ML-r²SCAN gives rhombohedral Hf8Zr8N12F9 (R3) a formation energy of -2.44 eV/atom.